Estimated by a model fitted to DFT

According to ML-predicted r2SCAN+rVV10, 3R-CuCrO2(1-102) with a FeB-type TiB(001) overlayer (remark: this method failed a lab check: work of separation) has a work of separation of 3.26 J/m^2.

According to ML-predicted r2SCAN+rVV10, monoclinic BaTi2O5(10-1) with a cubic LaH2(110) overlayer (remark: this method failed a lab check: work of separation) has a work of separation of 1.91 J/m^2.

At the ML-predicted r2SCAN+rVV10 level, Fm-3m SrTe(100) on Fm-3m RbI(100) shows a work of separation of 0.19 J/m^2.

According to ML-predicted r2SCAN+rVV10, hexagonal PdTe(10-10) with a face-centered cubic Rh(111) overlayer has a work of separation of 2.4 J/m^2.

According to ML-predicted r2SCAN+rVV10, monoclinic Ta2O5(100) with a tetragonal HfH2(112) overlayer (remark: this method failed a lab check: work of separation) has a work of separation of 1.95 J/m^2.

At the ML-predicted r2SCAN+rVV10 level, cubic LuMg(100) with a cubic V3Sn(100) overlayer shows a work of separation of 3.06 J/m^2.

According to ML-predicted r2SCAN+rVV10, face-centered cubic Al(110) with a hexagonal WN(10-10) overlayer has a work of separation of 2.05 J/m^2.

According to ML-predicted r2SCAN+rVV10, SiO2(001) (I-42d) with a cubic YPd3(111) overlayer (remark: this method failed a lab check: work of separation) has a work of separation of 2.25 J/m^2.